Machine-learning estimates, not calculations

ML-estimated HSE06 gives Y substituting for Ga as a nearest neighbour of a single In atom replacing Ga in hexagonal GaN a pair binding energy (In_Ga(0) + Y_Ga(0) → In_Ga–Y_Ga(0)) of -0.05 eV.
surrogate HSE06 predicts that W at a site normally held by Al in the first coordination shell of substitutional Zn on the Al site in θ-Al2O3 has a binding energy (attraction positive) for W_Al(+1) + Zn_Al(-1) → W_Al–Zn_Al(0) of 0.58 eV.
ML-HSE06 gives sodium at a silicon site paired with a Zr_Si substitution in alpha-quartz SiO2 (P3221) a binding energy (positive if they attract) (Na_Si(-1) + Zr_Si(0) → Na_Si–Zr_Si(-1)) of 1.39 eV.
estimated HSE06 gives K on Hf's site next to interstitial Li in m-HfO2 a binding energy for all-neutral constituents of 4.99 eV.